Surrogate-model predictions

At the surrogate r²SCAN+rVV10 level, the cubic Si(110)/rock-salt LiH(100) interface shows a work of separation of 0.4 J m⁻².